Estimates, from a fitted model

Each compound, then its ML-estimated band gap E_g [eV]
K₀.₈Cs₀.₂I: 5.71
C2/m NbCu₀.₈Rh₀.₂O₃: 1.50
Rb4MnP2S8: 2.93
Ag0.4Li0.6O: 1.70
Cd₃(SBr)₂: 2.74
P2₁/c Na₃TbB₂O₆: 5.22
Tm1.9Dy0.1O3: 5.43
BaY₃H₁₁: 2.59
CaZn₀.₇Cd₁.₃As₂: 1.00
Al0.0335Rh0.6365Se2: 0.79
In₀.₆Ga₀.₄As₀.₉P₀.₁: 0.84
SmNb₂PO₈: 3.80
Ba4Te0.87Se0.13S3: 3.30
VCuSe₂: 0.58
Cs₀.₉₅Rb₀.₀₅SbTe₂: 0.51
Li₃Nd₂As₃: 0.93
Sb₂Te₀.₄Se₂.₆: 0.63
Nd₀.₀₁Ga₀.₉₉Se: 2.10
BaS₀.₂Te₀.₈: 3.08
P21/m K3Y0.99Nd0.01P2O8: 7.70
VAg(BrO₄)₂: 2.20
Mn₀.₈Zn₀.₂Sb₂N₄: 1.51
K₂Mo₁.₇W₀.₃Se₂O₁₁: 3.33
Cd0.5Zn0.5S0.79Se0.21: 2.66